Estimated by a model fitted to DFT

surrogate r²SCAN+rVV10 predicts that a SiO2(100) [I-42d]/Ruddlesden-Popper Ba2ZrS4(001) junction has a work of interfacial separation of 1.7 J/m2.
surrogate r²SCAN+rVV10 gives a CrB-type TaB(010)/cubic VN(100) junction a work of interfacial separation of 3.6 J/m2.
surrogate r²SCAN+rVV10 gives a cubic LaZn(111)/tetragonal Ir3Si(101) junction a work of interfacial separation of 3.7 J/m2.
surrogate r²SCAN+rVV10 gives a cubic YPd3(100)/tetragonal MnPd(110) junction a work of interfacial separation of 3.4 J/m2.
surrogate r²SCAN+rVV10 gives a cubic Rb2S(110)/cubic KMgF3(100) junction a work of interfacial separation of 0.5 J/m2.
surrogate r²SCAN+rVV10 predicts that a body-centered tetragonal In(001)/monoclinic Nb6C5(021) junction has a work of interfacial separation of 2 J/m2.
surrogate r²SCAN+rVV10 predicts that a tetragonal InGaSb2(100) [zincblende (110)]/cubic Ge(110) junction has a work of interfacial separation of 1.3 J/m2.
surrogate r²SCAN+rVV10 predicts that a fcc Rh(111)/PbFCl-type LaSF(001) junction (remark: this method failed a lab check: work of separation) has a work of interfacial separation of 2.1 J/m2.
surrogate r²SCAN+rVV10 predicts that an A15 Nb3Au(110)/cubic Ir(111) junction has a work of interfacial separation of 5.9 J/m2.
surrogate r²SCAN+rVV10 predicts that an orthorhombic Nb3B4(101)/monoclinic NbTe2(20-1) junction has a work of interfacial separation of 1.9 J/m2.
surrogate r²SCAN+rVV10 gives a fcc Rh(100)/cubic GaP(111)A junction (remark: this method failed a lab check: work of separation) a work of interfacial separation of 3.2 J/m2.
surrogate r²SCAN+rVV10 gives a tetragonal PdHg(110)/fcc Cu(110) junction a work of interfacial separation of 2.5 J/m2.
surrogate r²SCAN+rVV10 gives an ilmenite-type CaSnO3(01-12)/orthorhombic Rb2PtS2(011) junction a work of interfacial separation of 0.5 J/m2.
surrogate r²SCAN+rVV10 gives a tetragonal MnAl(001)/tetragonal LaOBr(001) junction (remark: this method failed a lab check: work of separation) a work of interfacial separation of 0.4 J/m2.
surrogate r²SCAN+rVV10 predicts that an orthorhombic TiSi(001)/cubic GaP(110) junction (remark: this method failed a lab check: work of separation) has a work of interfacial separation of 1.4 J/m2.
surrogate r²SCAN+rVV10 predicts that the Ga(010)/PtSi(111) interface (remark: this method has passed no lab check, and failed one on pairs that react) has a work of separation (WoS) of 2.2 J/m2.